A fitted model's guesses

* GeSb<sub>4</sub>Zn<sub>4</sub> (P-43m, #215): ML-DFT-r2SCAN estimated bandgap energy 0.00 eV